Calculated results with some random noise added

alpha-Al2O3, nearest-neighbour configuration of F substituting for O and H at an interstitial site
functional: approximate HSE06
binding energy when E_F lies at the conduction band's bottom: 0.57 eV

alpha-quartz SiO2 (P3221), interstitial F with C substituting for Si as its nearest neighbour
functional: approximate HSE06
remark: C_Si–F_i can rearrange into a lower defect; F_i can rearrange into a lower defect
binding energy (positive if they attract) (C_Si(0) + F_i(-1) + e⁻ → C_Si–F_i(-2)): -0.61 eV